{"compound": "BiSnPt2HfSc", "space_group": "P-4m2, no. 115", "system": "bismuth self-interstitial (Bi_i)", "method": "ML-HSE06 hybrid DFT", "remark": "further charges may be stable", "transition level above valence band (+1/0) [eV]": 0.52}
{"compound": "Al2K3As3", "space_group": "P2_1/m, no. 11", "system": "praseodymium atom occupying a potassium lattice site (PrK)", "method": "ML-r2SCAN+rVV10 with HSE06 band edges", "remark": "further charges may be stable; 4f levels left out", "transition level above valence band (+1/0) [eV]": 1.63}
{"compound": "Ti2Ir2BiAs", "space_group": "Pm", "system": "O on As's site", "method": "ML-HSE06 hybrid DFT", "remark": "further charges may be stable", "transition level above valence band (+1/0) [eV]": 0.13}
{"compound": "Ba3BO3As", "space_group": "P6_3/mmc, no. 194", "system": "lanthanum atom occupying a barium lattice site (LaBa)", "method": "ML-r2SCAN with HSE06 band edges", "remark": "further charges may be stable", "transition level above valence band (+1/0) [eV]": 2.21}
{"compound": "Hf7TeO16", "space_group": "P-62m, no. 189", "system": "oxygen vacancy (VO)", "method": "ML-r2SCAN with HSE06 band edges", "remark": "further charges may be stable", "transition level above valence band (+1/0) [eV]": 2.35}
{"compound": "Rh2HgSe4", "space_group": "Fd-3m, no. 227", "system": "strontium atom occupying a mercury lattice site (SrHg)", "method": "ML-r2SCAN with HSE06 band edges", "remark": "further charges may be stable", "transition level above valence band (+1/0) [eV]": 0.14}
{"compound": "ZrSr4N4", "space_group": "P-1, no. 2", "system": "nitrogen vacancy (VN)", "method": "ML-DD-RSH-CAM", "remark": "further charges may be stable", "transition level above valence band (+1/0) [eV]": 2.26}
{"compound": "Ga3Be3Sc2N7", "space_group": "P2_1/m, no. 11", "system": "nitrogen vacancy (VN)", "method": "ML-r2SCAN with HSE06 band edges", "remark": "further charges may be stable", "transition level above valence band (+1/0) [eV]": 2.59}
{"compound": "ordered CuIn0.5Al0.5Te2", "space_group": "I-42m, no. 121", "system": "magnesium atom occupying a copper lattice site (MgCu)", "method": "ML-r2SCAN+rVV10 with HSE06 band edges", "remark": "further charges may be stable", "transition level above valence band (+1/0) [eV]": 1.16}
{"compound": "Cd2HgTe2Se", "space_group": "Cmc2_1, no. 36", "system": "indium atom occupying a cadmium lattice site (InCd)", "method": "ML-HSE06 hybrid DFT", "remark": "further charges may be stable", "transition level above valence band (+1/0) [eV]": 1.01}
{"compound": "NaBr·2H2O", "space_group": "P2_1/c, no. 14", "system": "hydrogen vacancy (VH)", "method": "ML-r2SCAN+rVV10 with HSE06 band edges", "remark": "further charges may be stable", "transition level above valence band (+1/0) [eV]": 1.45}
{"compound": "strontium cyanamide (SrCN2)", "space_group": "P6_3/mmc, no. 194", "system": "sulfur atom occupying a nitrogen lattice site (SN)", "method": "ML-HSE06 hybrid DFT", "remark": "further charges may be stable", "transition level above valence band (+1/0) [eV]": 2.60}
{"compound": "LiIO3", "space_group": "P42/n", "system": "Se on I's site", "method": "ML-r2SCAN with HSE06 band edges", "remark": "further charges may be stable", "transition level above valence band (+1/0) [eV]": 1.27}
{"compound": "Hf2ON2", "space_group": "I4/mmm", "system": "S on N's site", "method": "ML-r2SCAN with HSE06 band edges", "remark": "further charges may be stable", "transition level above valence band (+1/0) [eV]": 2.63}
{"compound": "PuCuNaS3", "space_group": "Pnma, no. 62", "system": "magnesium atom occupying a copper lattice site (MgCu)", "method": "ML-HSE06 hybrid DFT", "remark": "further charges may be stable", "transition level above valence band (+1/0) [eV]": 1.03}
{"compound": "ordered Ga0.5Al0.5F3", "space_group": "R-3, no. 148", "system": "promethium atom occupying a gallium lattice site (PmGa)", "method": "ML-r2SCAN with HSE06 band edges", "remark": "further charges may be stable; 4f levels left out", "transition level above valence band (+1/0) [eV]": 2.03}
{"compound": "Cr2Se2S", "space_group": "C2/m, no. 12", "system": "selenium-on-chromium antisite defect (SeCr)", "method": "ML-HSE06 hybrid DFT", "remark": "further charges may be stable", "transition level above valence band (+1/0) [eV]": 0.45}
{"compound": "BaP", "space_group": "C2/m, no. 12", "system": "fluorine atom occupying a phosphorus lattice site (FP)", "method": "ML-DD-RSH-CAM", "remark": "further charges may be stable", "transition level above valence band (+1/0) [eV]": 0.43}
{"compound": "K3GeAsSe7", "space_group": "P-1, no. 2", "system": "fluorine atom occupying a selenium lattice site (FSe)", "method": "ML-HSE06 hybrid DFT", "remark": "further charges may be stable", "transition level above valence band (+1/0) [eV]": 1.11}
{"compound": "ZnGaON", "space_group": "Pca21", "system": "Ni on Zn's site", "method": "ML-r2SCAN with HSE06 band edges", "remark": "further charges may be stable", "transition level above valence band (+1/0) [eV]": 0.94}
{"compound": "Ca3CdTe4", "space_group": "P-43m", "system": "Y on Cd's site", "method": "ML-HSE06 hybrid DFT", "remark": "further charges may be stable", "transition level above valence band (+1/0) [eV]": 2.70}
{"compound": "W2CoGdO9", "space_group": "P4_2/mmc, no. 131", "system": "oxygen vacancy (VO)", "method": "ML-r2SCAN with HSE06 band edges", "remark": "further charges may be stable", "transition level above valence band (+1/0) [eV]": 3.07}
{"compound": "MgSrB2O5", "space_group": "Pbca, no. 61", "system": "chlorine atom occupying an oxygen lattice site (ClO)", "method": "ML-HSE06 hybrid DFT", "remark": "further charges may be stable", "transition level above valence band (+1/0) [eV]": 4.85}
{"compound": "La2CdS4", "space_group": "R3m, no. 160", "system": "lanthanum self-interstitial (La_i)", "method": "ML-HSE06 hybrid DFT", "remark": "further charges may be stable", "transition level above valence band (+1/0) [eV]": 2.68}